Surrogate-model predictions

crystal & case & method & binding energy of the complex for B$_\text{C}$ (q = +1) + N$_\text{i}$ (q = +2) → (B$_\text{C}$-N$_\text{i}$) (q = +3) (> 0 is attractive) [eV] \\
\hline
4H-SiC & B$_\text{C}$–N$_\text{i}$ complex & estimated HSE06 hybrid DFT & 3.52 \\